Machine-learning estimates.

Formula; Symmetry; Case; Method; Remark; Result
SrMn₆Ge₆; Cmmm, orthorhombic; (010) facet; ML-r2SCAN; -; work function Φ 3.15 eV
amorphous SiO₂-B₂O₃-ZnO (19.3 mol% ZnO and 13.6 mol% B₂O₃, balance SiO₂); -; -; ML-r2SCAN+rVV10; a learned potential made the glass; volumetric mass density 2.51 g/cm³
ZnSe(110) covered by LiPd(0001); -; -; ML-r2SCAN+rVV10 with HSE06 band edges; this method failed a lab check; Schottky barrier to the conduction band 0.59 eV
SrInNi5Sn12; P4/mmm; -; ML-r2SCAN; -; heat of formation -0.13 eV/atom
Sr₆FeCr₃Te₆O₂₄; C2/c, monoclinic; -; ML-r2SCAN+U; -; hole mass 28.4 m_0
Zr₂ScTe₆; P-62m, hexagonal; -; ML-PBEsol; -; room-temperature resistivity 73 micro-ohm cm
Sr4Al4Ni2Te3Pd5; Ibam; -; ML-r2SCAN; -; room-temperature resistivity 56 micro-ohm cm
K₂BaV₄O₁₂; P4/nbm, tetragonal; -; ML-HSE06; -; ion-clamped dielectric constant 2.95
BiF₃(100) covered by Sc₂C(10-10); -; -; ML-r2SCAN+rVV10 with HSE06 band edges; this method failed a lab check; Schottky barrier to the conduction band 1.41 eV
Fe(110) in contact with MgCO₃(10−14) (calcite type); -; -; ML-r2SCAN+rVV10; this method failed a lab check; ideal work of separation (W_sep) 0.67 J m-2
GaSb/Zn0.1875Cd0.25Mg0.5625S0.4375Se0.1875Te0.375 on Zn0.75Cd0.25Se(001); -; -; ML-HSE06 + SOC; this method failed a lab check; band offset CBM(Zn₀.₁₈₇₅Cd₀.₂₅Mg₀.₅₆₂₅S₀.₄₃₇₅Se₀.₁₈₇₅Te₀.₃₇₅) − CBM(GaSb) -0.06 eV
As₂F₇; P2₁/m, monoclinic; (101) facet, from the bulk band edges; ML-r2SCAN+rVV10; -; E_vac − E_VBM 8.85 eV
CeCu₃V₄O₁₂; Im-3, cubic; -; ML-r2SCAN+U; -; bulk elastic modulus 235 GPa
Sc₆RuIn₂; P-62m, hexagonal; -; ML-r2SCAN; -; plasma energy 2.36 eV
SrIr2Co5; Immm; -; ML-r2SCAN; -; rigidity modulus 54 GPa
InₓGa₁₋ₓAs (x = 0.3125)/In₀.₃₁₂₅Ga₀.₆₈₇₅As₀.₀₆₂₅P₀.₉₃₇₅ heterojunction, strained to GaP (110); -; -; ML-HSE06 + SOC; this method failed a lab check; band offset CBM(In₀.₃₁₂₅Ga₀.₆₈₇₅As₀.₀₆₂₅P₀.₉₃₇₅) − CBM(In₀.₃₁₂₅Ga₀.₆₈₇₅As) 0.38 eV
P42/mnm GeO2(100) on F-43m YNiSb(100); -; -; ML-r2SCAN+rVV10 with HSE06 band edges; -; band offset VBM(GeO₂) − VBM(YNiSb) -3.69 eV
interface between CaTa and a-ZrO₂, interfacial oxygen 4.5 nm⁻²; -; -; ML-r2SCAN; a learned potential made the glass; work of separation W_sep without relaxation 3.47 J m-2
TiN(001) in contact with Sr-terminated SrHfO₃(010) (orthorhombic perovskite type); -; -; ML-r2SCAN+rVV10 with HSE06 band edges; -; Schottky barrier to the conduction band 1.14 eV
amorphous Sc₂O₃-SiO₂-TiO₂ (28.7 mol% TiO₂ and 25 mol% Sc₂O₃, balance SiO₂); -; -; ML-HSE06; a learned potential made the glass; predicted Eg including tail states 4.59 eV
V₄Sc₃Cr; Pmmm, orthorhombic; -; ML-r2SCAN; -; plasma energy 2.40 eV
SnGe₉; I4₁cd, tetragonal; -; ML-r2SCAN; without LO-TO splitting; ω_max(Γ) 287 cm^-1
Ba₉Ca₁₇ZnO₂₇; R3m, rhombohedral; (01-12) facet; ML-r2SCAN; -; surface energy 0.63 J m-2
AgLa₂Rh₂; R-3, rhombohedral; -; ML-r2SCAN; -; bulk elastic modulus 81 GPa
Li; Im-3m, cubic; dilute limit of Mg doping; ML-r2SCAN; -; ΔH_sol (elemental solute reference) 0.21 eV
SrS(100) covered by Zr(10-10); -; -; ML-r2SCAN+rVV10 with HSE06 band edges; this method failed a lab check; Schottky barrier to the conduction band 0.30 eV
ScAu₃Pt₄; Pmma, orthorhombic; -; ML-r2SCAN; -; plasma energy 4.40 eV
film of TiGe₂(010) on CoAl₂O₄(100); -; -; ML-r2SCAN+rVV10; this method failed a lab check; separation work 1.99 J m-2
SrLaTaVO₆; Pc, monoclinic; -; ML-r2SCAN+U; -; bulk elastic modulus 161 GPa
Mg₂IrIn; P4/mmm, tetragonal; pair of Ir_In and In_Ir antisite defects, charge: 0; ML-r2SCAN; -; ΔE for site exchange of a nearby atom pair 1.75 eV
Ti₃Au/6H-SiC(000-1); -; -; ML-r2SCAN; -; interfacial energy 1.19 J m-2
Th₉Ta₃Bi₂As₂₁S₃; Pmmm, orthorhombic; -; ML-r2SCAN, from the Fermi surface; -; mean plasma frequency 3.66 eV